A fitted model's guesses for possibly hypothetical materials

ML-r²SCAN run on Ni2Ru in Immm finished: interband ε2 at 5 eV = 5.42
ML-r²SCAN run on CaHfCu2 in Fm-3m finished: interband ε2 at 5 eV = 7.59
ML-r²SCAN run on F2Hf3Ir2Pt in Cm finished: interband ε2 at 5 eV = 9.1
ML-r²SCAN run on Sc3ZnN in I4/mcm finished: interband ε2 at 5 eV = 7.57
ML-r²SCAN run on Sc16Zn4ReGe3C8 in P63/mmc finished: interband ε2 at 5 eV = 7.68
ML-r²SCAN run on In3SiSn2Pd4Pt2 in P-3m1 finished: interband ε2 at 5 eV = 6.76
ML-r²SCAN run on Sr2Ir12Si7 in P-3 finished: interband ε2 at 5 eV = 8.20
ML-r²SCAN run on Yb2MgIn3Ge4 in P-4m2 finished: interband ε2 at 5 eV = 6.59
ML-r²SCAN run on Y42Sn6Ge7Pd15Pt2 in C2/m finished: interband ε2 at 5 eV = 7.72
ML-r²SCAN run on La2Ni4GeSi3 in P-4m2 finished: interband ε2 at 5 eV = 9.3
ML-r²SCAN run on Th4Zr2Sc8TaN9 in P4/nmm finished: interband ε2 at 5 eV = 6.82
ML-r²SCAN run on MgMn in Cmcm finished: interband ε2 at 5 eV = 4.09